Approximate values from a learned model for materials that may not exist (not simulated directly)

According to ML-r²SCAN+rVV10 with HSE06 band edges, the Pm-3m RbAu(110)/P-3m1 SnSe2(0001) interface has a VBO (RbAu − SnSe2) of 1.41 eV.